Q: What does ML-r2SCAN give for the TiSi/diamond(001) contact?
A: The interface energy is 3.35 J/m².

Task: estimate the ML-r2SCAN with HSE06 band edges result for a F self-interstitial in vanadium rhodium fluoride V$_{3}$Rh$_{3}$F$_{28}$ (space group I4/m) (at the allowed chemical potentials that minimize its formation energy) (remark: further charges may be stable).
Answer: formation energy with Fermi level in mid gap 1.30 eV

Q: What does ML-r2SCAN+rVV10 give for the barium palladium zirconium telluride BaPdZrTe$_{3}$ (space group P2$_{1}$/m)?
A: The predicted band gap is 0.00 eV.

Q: What does ML-r2SCAN+rVV10 with HSE06 band edges give for monoclinic AlGa$_{3}$N$_{4}$(010) [wurtzite (11-20)] on a tetragonal Ba$_{4}$Sb$_{2}$O(001) substrate?
A: The valence offset (film less substrate) is -2.15 eV.

Q: What does ML-r2SCAN+rVV10 give for Zn$_{7}$Be$_{4}$CsGe$_{7}$As$_{17}$ (space group P$\bar{1}$)?
A: The formation energy is -0.23 eV/atom.

Q: What does ML-r2SCAN give for the yttrium hafnium zirconium nitride YHf$_{2}$ZrN$_{4}$ (space group P6$_{3}$/mmc)?
A: The resistivity at 300 K is 32.0 μΩ cm.

Task: estimate the ML-r2SCAN result for a neutral O vacancy defect in Bi$_{7}$GeRu$_{16}$O$_{48}$ (space group P$\bar{3}$1m) (O-rich regime).
Answer: formation energy 2.39 eV

Task: estimate the ML-r2SCAN+rVV10 result for the (110) surface of K2Th2Se5 (space group Cmcm).
Answer: surface energy 0.47 J/m2

Task: estimate the ML-r2SCAN+rVV10 with HSE06 band edges result for Cr(110) on La2SiO5(−101) (X1 oxyorthosilicate structure).
Answer: electron barrier 2.13 eV

Q: What does ML-r2SCAN+rVV10 give for non-crystalline Ga$_{12}$Ta$_{7.9}$W$_{7}$Si$_{4.8}$O$_{68.3}$ (remark: a learned potential made the glass)?
A: The Young's modulus is 58 GPa.

Task: estimate the ML-r2SCAN result for a-MoNbNiSi (atomic ratio Mo:Nb:Ni:Si = 52:14:9:25) (remark: a learned potential made the glass; the modulus is about 15% above a fully relaxed glass's).
Answer: Young's modulus 190 GPa

Q: What does ML-r2SCAN give for a (116)-oriented surface of W$_{4}$Zr$_{14}$B$_{4}$C$_{17}$ (space group P4/mmm)?
A: The work function is 3.60 eV.

Q: What does ML-HSE06 with spin–orbit coupling give for MgS/In$_{0.25}$Al$_{0.75}$As$_{0.875}$Sb$_{0.125}$, strained to CdS$_{0.625}$Se$_{0.375}$ (001) (remark: this method failed a lab check)?
A: The hole barrier from the first layer into the second is -2.10 eV.

Q: What does ML-PBEsol+U give for AgZnS$_{2}$O$_{8}$ (space group C2/m) (remark: without LO-TO splitting)?
A: The highest zone-center phonon is 1195 cm-1.

Q: What does ML-r2SCAN+D3 give for amorphous Ge35Sb12S39Se14 (remark: a learned potential made the glass)?
A: The predicted gap without tail states is 1.62 eV.

Q: What does ML-r2SCAN give for Mn$_{2}$Zn$_{5}$Au intermetallic (space group Pbam)?
A: The shear modulus is 47.2 GPa.